Estimated by a model fitted to DFT

crystal; symmetry; case; method; result
wurtzite BeO; -; complex of a Zn-for-Be substitution and a Cu-for-Be substitution (ZnBe–CuBe); ML-estimated DFT-HSE06; binding energy (positive if they attract) (Fermi level at the conduction band's bottom) -0.78 eV
monoclinic ZrO2; P21/c; Zn on Zr's site next to interstitial Cr; surrogate DFT-HSE06; binding energy (positive if they attract) (Zn_Zr(0) + Cr_i(+3) → Zn_Zr–Cr_i(+3)) 1.07 eV